ML estimates for known or invented materials (not simulated directly).

[ML-r2SCAN+rVV10 with HSE06 band edges] Cd4Te3Se (R3m), interstitial N, in the growth that favours it most (remark: further charges may be stable): defect formation enthalpy with the Fermi energy at midgap = 4.10 eV
[ML-DFT-r2SCAN] NiCoLa2C (P4/mmm, No. 123), paired C-on-Co and Co-on-C antisites, charge: 0: energy cost of swapping two nearby atoms = 2.50 eV
[ML-DFT-r2SCAN] TaSi3/ZrO2 (remark: a learned potential made the glass; this method failed a lab check): Φm,eff = 3.98 eV
[ML-DFT-r2SCAN] NiGeSeO6 (P312, No. 149), (0001) surface plane: valence band maximum below the vacuum level = 6.67 eV